orthorhombic HfMnBa2Se5 in No. 36
functional: ML-r²SCAN+rVV10
predicted derivative of the band gap with respect to ln V: 2.69 eV

hexagonal FrGeF3 in No. 194
functional: ML-r²SCAN+U
predicted derivative of the band gap with respect to ln V: 2.42 eV

trigonal Mo2InAgO8 in No. 164
functional: ML-r2SCAN meta-GGA
predicted derivative of the band gap with respect to ln V: 3.80 eV

tetragonal Cr7Zn2O12 in No. 141
functional: ML-r²SCAN+U
predicted derivative of the band gap with respect to ln V: -0.55 eV

monoclinic V4GdNaO12 in No. 4
functional: ML-r2SCAN meta-GGA
predicted derivative of the band gap with respect to ln V: -0.20 eV

triclinic Zr6Mg2Ca7BaO22 in No. 2
functional: ML-r2SCAN meta-GGA
predicted derivative of the band gap with respect to ln V: -1.77 eV

C4H8Li2O8 in P-1
functional: ML-r²SCAN+rVV10
predicted derivative of the band gap with respect to ln V: 1.02 eV

monoclinic Mn6H8KN5O2 in No. 15
functional: ML-r²SCAN+rVV10
predicted derivative of the band gap with respect to ln V: 1.14 eV

tetragonal BeAg2GeS4 in No. 82
functional: ML-r2SCAN meta-GGA
predicted derivative of the band gap with respect to ln V: -3.17 eV

monoclinic SnNiSe3 in No. 12
functional: ML-r²SCAN+rVV10
predicted derivative of the band gap with respect to ln V: 2.32 eV

monoclinic Na3Pr2B3O9 in No. 14
functional: ML-r2SCAN meta-GGA
remark: 4f levels left out
predicted derivative of the band gap with respect to ln V: -5.31 eV